Machine-learning estimates, not calculations

estimated r2SCAN+rVV10 predicts that orthorhombic Sc2Se3 (001) on top of cubic BaF2 (110) has a work of separation of 0.9 J m-2.
estimated r2SCAN+rVV10 gives cubic Nb (110) on top of hexagonal LaSeF (10-12) (remark: this method failed a lab check: work of separation) a work of separation of 1.8 J m-2.
estimated r2SCAN+rVV10 gives tetragonal Ta2B (101) on top of hexagonal C (0001) a work of separation of 1.3 J m-2.
estimated r2SCAN+rVV10 predicts that tetragonal SnO2 (110) on top of cubic InSb (110) has a work of separation of 1.1 J m-2.
estimated r2SCAN+rVV10 gives orthorhombic ScAlN2 (010) [wurtzite (10-10)] on top of cubic CaF2 (111) a work of separation of 1 J m-2.
estimated r2SCAN+rVV10 predicts that cubic VH2 (110) on top of tetragonal PbTiO3 (210) (remark: this method failed a lab check: work of separation) has a work of separation of 1.9 J m-2.
estimated r2SCAN+rVV10 gives Li (110)/Sc2Si2O7 (110) (thortveitite type) (remark: this method failed a lab check: a work of adhesion's change between two substrates) a work of separation of 1.1 J m-2.
estimated r2SCAN+rVV10 gives tetragonal MnAl (201) on top of orthorhombic Fe3Al2Si4 (010) a work of separation of 3.3 J m-2.
estimated r2SCAN+rVV10 gives rhombohedral Bi (0001) on top of tetragonal La2O2Te (103) (remark: this method failed a lab check: work of separation) a work of separation of 0.5 J m-2.
estimated r2SCAN+rVV10 predicts that tetragonal BaTiO3 (210) on top of cubic CsAu (110) has a work of separation of 0.8 J m-2.
estimated r2SCAN+rVV10 gives R-3m TlBiTe2(0001) on R-3m RbTbS2(0001) a work of separation of 0.4 J m-2.
estimated r2SCAN+rVV10 gives Pnnm InS(100) on Fddd Sc2Te3(001) a work of separation of 0.6 J m-2.
estimated r2SCAN+rVV10 predicts that cubic Ni3Si (110) on top of cubic Ti3AlN (110) has a work of separation of 5.6 J m-2.
estimated r2SCAN+rVV10 predicts that tetragonal Pt2Si (100) on top of cubic ThRh3 (111) has a work of separation of 3.5 J m-2.
estimated r2SCAN+rVV10 gives tetragonal Gd2BiO2 (103) on top of hexagonal MoC (10-10) a work of separation of 1.8 J m-2.
estimated r2SCAN+rVV10 gives orthorhombic FeB (110) on top of cubic Nb (100) a work of separation of 4.1 J m-2.
estimated r2SCAN+rVV10 predicts that Pnma Ni2Si(001) on I4/mmm Ba2HfS4(001) (remark: this method failed a lab check: work of separation) has a work of separation of 1.4 J m-2.
estimated r2SCAN+rVV10 gives R-3m TlErS2(0001) on P-3m1 MgBr2(0001) a work of separation of 0.2 J m-2.
estimated r2SCAN+rVV10 predicts that cubic TbHg (111) on top of tetragonal NbBO4 (110) (remark: this method failed a lab check: work of separation) has a work of separation of 2.5 J m-2.
estimated r2SCAN+rVV10 gives hexagonal Cd (0001) on top of orthorhombic CoGe2 (111) a work of separation of 1.2 J m-2.
estimated r2SCAN+rVV10 predicts that monoclinic TaS3 (10-1) on top of hexagonal Zr2InN (10-10) has a work of separation of 1.5 J m-2.
estimated r2SCAN+rVV10 predicts that hexagonal AuSn (10-10) on top of cubic LiZn (100) has a work of separation of 1.7 J m-2.
estimated r2SCAN+rVV10 gives hexagonal MoC (10-11) on top of cubic TbZn (111) a work of separation of 3.3 J m-2.
estimated r2SCAN+rVV10 gives hexagonal CdBr2 (0001) on top of hexagonal InN (10-10) a work of separation of 0.3 J m-2.
estimated r2SCAN+rVV10 predicts that monoclinic CuAl (10-1) on top of hexagonal AlN (10-10) (remark: this method failed a lab check: work of separation) has a work of separation of 1.9 J m-2.
estimated r2SCAN+rVV10 gives trigonal Sc2C (01-11) on top of cubic PrMg2 (110) a work of separation of 1.8 J m-2.
estimated r2SCAN+rVV10 predicts that Fd-3m LuRh2(100) on Pnma Ni2Ge(100) has a work of separation of 3.4 J m-2.
estimated r2SCAN+rVV10 gives cubic Co (111) on top of cubic GaP (111)A (remark: this method failed a lab check: work of separation) a work of separation of 2.7 J m-2.
estimated r2SCAN+rVV10 predicts that cubic LaMg2 (100) on top of tetragonal Ba2CaWO6 (110) (remark: this method failed a lab check: work of separation) has a work of separation of 2 J m-2.
estimated r2SCAN+rVV10 gives Pnma TiB(001) on Fm-3m HfO2(111) (remark: this method failed a lab check: work of separation) a work of separation of 1.9 J m-2.
estimated r2SCAN+rVV10 gives cubic V (110) on top of orthorhombic TiGe2 (010) a work of separation of 3.8 J m-2.
estimated r2SCAN+rVV10 predicts that orthorhombic V2C (010) on top of SnSe (100) (Pnma) (remark: this method failed a lab check: work of separation) has a work of separation of 2 J m-2.